Surrogate-model predictions

elemental silicon, Cr_i–Si_i center by ML-estimated DFT-HSE06 -> pair binding energy for (Cr_i-Si_i)⁺ from Cr_i⁺ + Si_i⁰ (positive if bound) 1.56 eV
tetragonal germanium(IV) oxide, Ca_Ge–Sn_Ge center by ML-DFT-HSE06 -> pair binding energy for neutral pair from neutral constituents (positive if bound) 0.13 eV
zinc-blende carborundum, Mg_Si–S_C center by ML-predicted DFT-HSE06 (remark: shallow levels aren't counted) -> (+/0) defect level above the top of the valence band 0.28 eV
CuAu-I ordered InGaAs2 (space group P-4m2), C on As's site next to interstitial Ni, an ordered alloy by ML-estimated DFT-HSE06 -> pair binding energy for EF at the VBM (positive if bound) 0.8 eV
HfO2 (space group Pca21), Sc on Hf's site next to interstitial Cr by ML-estimated DFT-HSE06 -> pair binding energy for (Sc_Hf-Cr_i)³⁻ from Sc_Hf⁻ + Cr_i²⁻ (positive if bound) -0.05 eV
ordered Hf0.5Zr0.5O2 (space group Pc), B_Hf–La_Hf center, long-range-ordered alloy by ML-estimated DFT-HSE06 -> pair binding energy for (B_Hf-La_Hf)⁰ from B_Hf⁰ + La_Hf⁰ (positive if bound) 1.6 eV
α-tin(II) oxide, N_O–Y_Sn center by surrogate DFT-HSE06 -> pair binding energy for EF at the VBM (positive if bound) 0.33 eV
aluminium nitride, Fe_Al–Fe_Al center by estimated DFT-HSE06 -> pair binding energy for (Fe_Al-Fe_Al)⁻ from Fe_Al⁻ + Fe_Al⁰ (positive if bound) 0.28 eV
zircon-type hafnium(IV) silicate, interstitial Ni (Ni_i) diffusion, q=+1 by surrogate DFT-HSE06 -> migration barrier 0.43 eV
zinc telluride, interstitial Sn (Sn_i) diffusion, q=0 by estimated DFT-r2SCAN -> migration barrier 0.74 eV
monoclinic gallium sesquioxide, Cu_Ga–Zr_Ga center by ML-estimated DFT-HSE06 -> pair binding energy for (Cu_Ga-Zr_Ga)⁺ from Cu_Ga⁰ + Zr_Ga⁺ (positive if bound) 0.16 eV
anatase titanium(IV) oxide (space group I4_1/amd), Co_i–Ni_i center by ML-estimated DFT-HSE06 (remark: shallow levels aren't counted) -> (3+/2+) defect level below the bottom of the conduction band 0.99 eV
2H-tungsten(IV) selenide, O_Se–C_i center by estimated DFT-HSE06 -> pair binding energy for (O_Se-C_i)²⁺ from O_Se⁰ + C_i²⁺ (positive if bound) 0.63 eV
gallium mononitride, Ti_Ga–Ni_i center by estimated DFT-HSE06 -> pair binding energy for EF at the VBM (positive if bound) -1.08 eV
germanium, Ga_Ge–Te_Ge center by ML-predicted DFT-HSE06 -> pair binding energy for EF at midgap (positive if bound) 0.83 eV
baddeleyite (zirconium(IV) oxide), V_O–Cu_i center by surrogate DFT-HSE06 (remark: shallow levels aren't counted) -> (+/0) defect level above the top of the valence band 4.62 eV
α-quartz SiO2 (space group P3221), Hf on Si's site next to P on O's site by ML-DFT-HSE06 -> pair binding energy for (Hf_Si-P_O)⁻ from Hf_Si⁰ + P_O⁻ (positive if bound) 0.41 eV
indium monophosphide, Al_In–Sn_In center by estimated DFT-HSE06 -> pair binding energy for EF at midgap (positive if bound) -0.02 eV
zircon (ZrSiO4), Ca_Si–Ti_Zr center by ML-predicted DFT-HSE06 -> pair binding energy for EF at the VBM (positive if bound) 0.61 eV
zinc-blende ZnS (space group F-43m), Ag_Zn–Ca_Zn center by ML-DFT-HSE06 -> pair binding energy for neutral pair from neutral constituents (positive if bound) 0.11 eV
cubic yttrium sesquioxide (space group Ia-3), F_O–Nb_Y center by ML-predicted DFT-HSE06 -> pair binding energy for (F_O-Nb_Y)³⁺ from F_O⁺ + Nb_Y²⁺ (positive if bound) -0.4 eV
BN (space group F-43m), Pt migration by the interstitial mechanism, zinc-blende, charge +2 by surrogate DFT-HSE06 -> migration barrier 2.44 eV
cadmium(II) telluride, S–vacancy pair moving on the Te sublattice, q=+1 by surrogate DFT-r2SCAN -> migration barrier 1.41 eV
sapphire (aluminum(III) oxide), Mn_Al–Si_Al center by ML-estimated DFT-HSE06 -> pair binding energy for (Mn_Al-Si_Al)²⁻ from Mn_Al⁻ + Si_Al⁻ (positive if bound) 0.34 eV